Compound; Theory; Rigid work of separation [J/m2]
Ga(010)/GaTe monolayer junction; ML-r2SCAN+rVV10; 0.41